According to ML-r²SCAN, O64 Sb1 Zr31 (space group I-4m2) has a hole effective mass along the c axis of 7.4 m₀.
According to ML-r2SCAN+U, As1 Cr1 O6 Zr1 (space group P4_2nm) has a hole effective mass along the c axis of 12.9 m₀.
At the ML-r²SCAN level, Ca1 Nb2 O9 Ra3 (space group P-3m1) shows a hole effective mass along the c axis of 3.4 m₀.
According to ML-r²SCAN, O4 S1 Sr1 (space group Cmcm) has a hole effective mass along the c axis of 6.5 m₀.
At the ML-r²SCAN level, Ba1 Fe3 O7 Y1 (space group Cmm2) shows a hole effective mass along the c axis of 7.5 m₀.
At the ML-r2SCAN+U+rVV10 level, Al1 Cr1 O6 U1 (space group P2_1/m) shows a hole effective mass along the c axis of 5.0 m₀.
At the ML-r²SCAN level, Rb5CaMnNi2F17 (space group P-3m1) shows a hole effective mass along the c axis of 14.3 m₀.
At the ML-r2SCAN+rVV10 level, Ge1 Mg1 Na2 Se4 (space group I-42m) shows a hole effective mass along the c axis of 1.78 m₀.